{"formula": "TlCdCu3AgI7", "sg": "P4mm", "xc": "ML-DD-RSH-CAM with spin-orbit coupling", "estimated band-gap energy [eV]": 3.00}
{"formula": "Bi4Ti3O12", "sg": "I-43d", "case": "(321) surface", "xc": "ML-r2SCAN", "γ_surf [J/m²]": 0.74}
{"formula": "Na7ZnAlSi3O12", "sg": "P1", "xc": "ML-r2SCAN", "G [GPa]": 35.2}
{"formula": "amorphous scandium niobium calcium oxynitride (Nb/(Sc+Nb+Ca) = 0.22, Ca/(Sc+Nb+Ca) = 0.11, N/(N+O) = 0.16)", "xc": "ML-r2SCAN with HSE06's shift", "remark": "a learned potential made the glass; this method failed a lab check", "estimated Tauc-plot optical bandgap [eV]": 3.80}
{"formula": "HgMg4O6 (mercury magnesium oxide)", "sg": "Cmcm", "case": "(3 1 1) face", "xc": "ML-RPBE", "RPBE-calculated hydrogen adsorption energy ΔE_H* [eV]": -1.91}
{"formula": "Rb2Mg2O3 (rubidium magnesium oxide)", "sg": "P21/c", "case": "(0 1 1) face", "xc": "ML-r2SCAN", "ionization potential (IP) [eV]": 2.62}
{"formula": "Ta2Si3P6", "sg": "R-3m", "xc": "ML-HSE06", "estimated band-gap energy [eV]": 0.00}
{"formula": "indium antimonide–In0.125Ga0.875As0.125Sb0.875 heterointerface (substrate: ZnS0.3125Te0.6875(001))", "xc": "ML-HSE06+SOC", "remark": "this method failed a lab check", "band offset VBM(first layer) − VBM(second layer) [eV]": 0.34}
{"formula": "Ca6GaNiGePt4", "sg": "Pnma", "xc": "ML-r2SCAN", "plasma frequency ωp [eV]": 2.53}
{"formula": "Li5Lu4Si4O16F", "sg": "I-4", "case": "Li vacancy", "xc": "ML-r2SCAN with HSE06 band edges", "remark": "further charges may be stable", "acceptor ionization energy (0/-) [eV]": 1.54}
{"formula": "Si0.15625Ge0.84375–Si0.6875Ge0.1875Sn0.125 heterointerface (substrate: Si(110))", "xc": "ML-HSE06+SOC", "remark": "this method failed a lab check", "band offset CBM(second layer) − CBM(first layer) [eV]": -0.30}
{"formula": "AgMoPO4F2", "sg": "P-1", "xc": "ML-HSE06", "estimated band-gap energy [eV]": 2.02}
{"formula": "Zr3Si2 on 6H-SiC(000-1)", "xc": "ML-r2SCAN with HSE06 band edges", "remark": "this method failed a lab check", "Schottky barrier to the conduction band [eV]": 0.99}
{"formula": "CaV2O6 (calcium vanadium oxide)", "sg": "C2/m", "case": "interchange of one V atom and one Ca atom, charge: 0", "xc": "ML-r2SCAN", "total energy change on exchanging the positions of two nearby atoms [eV]": 3.46}
{"formula": "K8Br5Cl3", "sg": "R-3m", "xc": "ML-HSE06", "estimated band-gap energy [eV]": 5.84}
{"formula": "Ca2CuO3 (calcium copper oxide)", "sg": "Immm", "case": "Ca vacancy hopping, ion charge: 2, path: the easiest", "xc": "ML-r2SCAN on a learned potential's paths", "Em [eV]": 1.18}
{"formula": "ZnAl2GeN4", "sg": "I-42m", "case": "Al on the Ge site", "xc": "ML-HSE06", "remark": "further charges may be stable", "acceptor ionization energy (0/-) [eV]": 0.56}
{"formula": "a-Ga0.73Al0.19Sr0.08O1.46", "xc": "ML-HSE06", "remark": "a learned potential made the glass", "estimated electronic band gap taking tail states into account [eV]": 4.31}
{"formula": "Al0.375Ga0.625Sb–In0.5625Al0.4375As heterointerface (substrate: InP0.625Sb0.375(001))", "xc": "ML-HSE06+SOC", "remark": "this method failed a lab check", "band offset VBM(first layer) − VBM(second layer) [eV]": 0.51}
{"formula": "ScAl3N4", "sg": "P622", "xc": "ML-r2SCAN", "static relative permittivity": 11.0}
{"formula": "Fe6GeB2(1 0 1) slab", "sg": "C2/m", "xc": "ML-r2SCAN", "E_vac − EF [eV]": 4.71}
{"formula": "Sn2TePb4S5", "sg": "P4/nnc", "case": "Te monovacancy", "xc": "ML-r2SCAN with HSE06 band edges", "remark": "further charges may be stable", "acceptor ionization energy (0/-) [eV]": 0.40}
{"formula": "Fm-3m TiN(100) on R-3m KErTe2(10-14)", "xc": "ML-r2SCAN+rVV10 with HSE06 band edges", "remark": "this method failed a lab check; 4f levels left out", "Schottky barrier to the conduction band [eV]": 0.44}
{"formula": "V2WSn intermetallic", "sg": "P42/mmc", "case": "(2 0 1) face", "xc": "ML-r2SCAN", "E_vac − EF [eV]": 4.28}
{"formula": "LaZr2B3 (lanthanum zirconium boride)", "sg": "P6/mmm", "xc": "ML-r2SCAN", "estimated band-gap energy [eV]": 0.00}
{"formula": "gallium borate (10-11) grown on ZrCoBi(100)", "xc": "ML-r2SCAN+rVV10", "remark": "this method failed a lab check", "ideal work of separation (W_sep) [J/m²]": 1.48}
{"formula": "Cd2Si2AsP3", "sg": "C2", "case": "P monovacancy", "xc": "ML-HSE06", "remark": "further charges may be stable", "acceptor ionization energy (0/-) [eV]": 0.93}
{"formula": "RbNaGa2Te4 (rubidium sodium gallium telluride)", "sg": "R3", "xc": "ML-HSEsol", "estimated band-gap energy [eV]": 2.07}
{"formula": "Ca", "sg": "P63/mmc", "case": "dilute S solute", "xc": "ML-r2SCAN", "impurity solution energy relative to its pure element [eV]": -2.81}
{"formula": "Hf4Co2In5 intermetallic", "sg": "P2/m", "case": "(1 0 -1) face", "xc": "ML-r2SCAN", "γ_surf [J/m²]": 1.25}
{"formula": "film of YCu2 on β-Ga2O3(001)", "xc": "ML-r2SCAN with HSE06 band edges", "remark": "this method failed a lab check", "Schottky barrier to the conduction band [eV]": -0.04}
{"formula": "Co(0001) on MgAl2O4(001) (spinel structure)", "xc": "ML-r2SCAN+rVV10 with HSE06 band edges", "Schottky barrier to the conduction band [eV]": 3.30}